Values estimated by a neural network (not first-principles results)

ML-DFT-r2SCAN run on Nb3CrV2C in Fd-3m finished: shear modulus G = 99 GPa
ML-DFT-r2SCAN run on Ca2Ti2Sn in P4/mbm finished: Drude plasma energy ħΩ_p = 1.57 eV
ML-DFT-r2SCAN run on crystalline Re deposited on amorphous SiO2 (remark: a learned potential made the glass; this method failed a lab check) finished: effective work function = 4.55 eV
ML-DFT-r2SCAN run on Cr-doped hcp-Co at 400 K finished: Gibbs free energy of grain boundary segregation = -0.19 eV
ML-DFT-r2SCAN run on Ti3Cu deposited on amorphous Al2O3 (remark: a learned potential made the glass) finished: ideal work of separation with unrelaxed surfaces = 3.44 J m⁻²
ML-DFT-HSE06 run on Zn4TeSe3 in P-43m, F on Se's site (remark: further charges may be stable) finished: (1−/0) thermodynamic transition level above the valence band edge = 1.73 eV
ML-DFT-r2SCAN run on Sn2B in Pnnm finished: orientation-averaged linear expansion coefficient α(300 K) = 10.9 10⁻⁶/K
ML-DFT-r2SCAN run on Ba9Ni4Sn9Pd6Pt2 in Cmcm finished: estimated Eg = 0.00 eV
ML-r2SCAN+rVV10 with HSE06 band edges run on SrTiO3(110)/BiSeF(10-10) (P6_3/mmc) stack finished: valence band discontinuity ΔEv (positive if higher in SrTiO3) = -1.34 eV
ML-DFT-r2SCAN run on Nb3VAl in C2/m finished: ΔHf = -0.12 eV/atom
ML-HSE06 + SOC run on CdSe0.3125S0.6875/In0.5Al0.5As0.6875Sb0.3125 heterostructure on a (110) Ba substrate (remark: this method failed a lab check) finished: conduction band discontinuity ΔEc (positive if higher in In0.5Al0.5As0.6875Sb0.3125) = 0.44 eV
ML-DFT-r2SCAN run on K2HgZnH4 in I-42m finished: hole effective mass = 1.22 mₑ
ML-r2SCAN with HSE06 band edges run on RbGaCr2O8 in C2/m, Mg dopant on a Ga site (MgGa) (remark: further charges may be stable) finished: (1−/0) thermodynamic transition level above the valence band edge = 1.07 eV
ML-DFT-r2SCAN run on Pd3S in Cmcm finished: orientation-averaged linear expansion coefficient α(300 K) = 11.9 10⁻⁶/K
ML-r2SCAN+rVV10 run on Pnma Ni2Si(100) on Ima2 Ba2In2O5(100) (remark: this method failed a lab check) finished: work of separation per unit area = 2.76 J m⁻²
ML-DFT-HSE06 run on HeMgIn2Po4 in P2_1 finished: estimated Eg = 0.90 eV